Formula, Space group, Theory, Predicted lowest direct bandgap [eV]
AlSb(ScO3)2, C2, ML-HSE, 4.18
Br6Cs2KTi, Immm, ML-r2SCAN+U+rVV10, 1.60
Ba10CuNiN8, Pmmn, ML-r²SCAN, 0.26
CsNbO3, P4mm, ML-HSE, 4.17
Cl6GaTlU, P-31c, ML-r2SCAN+U, 1.57
GeO2Rh7Se28Ta7, C2/c, ML-r2SCAN+U, 0.55
N2RbV, Cmce, ML-HSE, 1.96
KRh2Te3, R-3m, ML-r2SCAN+rVV10, 0.51
As2Ga2Sr, P6_3/mmc, ML-r²SCAN, 0.24
Te9As2P4, Pmmn, ML-HSE06+D3, 0.89
Li2O7P2Pd, P-1, ML-GW (G₀W₀@r2SCAN), 4.79
BCaF5, P2_12_12_1, ML-HSE, 9.52